Estimates from a network trained on simulations for materials that may not exist (not first-principles results):

Ba9SrMg4Zn9 [Cm, No. 8], neutral strontium vacancy defect, μ_Sr at the Sr-rich limit by ML-r2SCAN -> formation energy 1.43 eV
Ba2AgAu4Co3 [P-4m2, No. 115], neutral cobalt vacancy defect, μ_Co at the Co-rich limit by ML-r2SCAN -> formation energy 0.13 eV
Hf2Ta3In6Au4 [Pm, No. 6], neutral indium vacancy defect, μ_In at the In-rich limit by ML-r2SCAN -> formation energy 1.63 eV
Ni2HfO4 [P21/c], neutral O vacancy, O-rich by ML-r2SCAN -> formation energy 4.97 eV
Hf4Fe4Si7 [I4/mmm, No. 139], neutral iron vacancy defect, μ_Fe at the Fe-rich limit by ML-r2SCAN -> formation energy 1.71 eV
FeAsS4 [P-1, No. 2], neutral arsenic vacancy defect, μ_As at the As-rich limit by ML-r2SCAN+U -> formation energy 1.94 eV
Ga2Ni6BO12 [Imma, No. 74], neutral oxygen vacancy defect, μ_O at the O-rich limit by ML-r2SCAN -> formation energy 2.77 eV
V12MnSn3 [Pmmm], neutral Mn vacancy, Mn-rich by ML-r2SCAN -> formation energy 2.76 eV
Bi2PoO2 [I4/mmm, No. 139], neutral oxygen vacancy defect, μ_O at the O-rich limit by ML-r2SCAN -> formation energy 2.94 eV
Au4Zn [P213, No. 198], neutral gold vacancy defect, μ_Au at the Au-rich limit by ML-r2SCAN -> formation energy 0.35 eV
Au5In2Ga [P1, No. 1], neutral indium vacancy defect, μ_In at the In-rich limit by ML-r2SCAN -> formation energy 0.61 eV
CaPtN2 [Pna21, No. 33], neutral calcium vacancy defect, μ_Ca at the Ca-rich limit by ML-r2SCAN -> formation energy 5.22 eV
V5B2S2 [Cmce, No. 64], neutral vanadium vacancy defect, μ_V at the V-rich limit by ML-r2SCAN+rVV10 -> formation energy 2.11 eV
RbBe2(AlO3)F2 [R-3c, No. 167], neutral beryllium vacancy defect, μ_Be at the Be-rich limit by ML-r2SCAN -> formation energy 10.16 eV
Mg2SeO [P-4m2, No. 115], neutral selenium vacancy defect, μ_Se at the Se-rich limit by ML-r2SCAN -> formation energy 4.62 eV
Pb12Ru12O41 [I-4m2], neutral O vacancy, O-rich by ML-r2SCAN -> formation energy 0.30 eV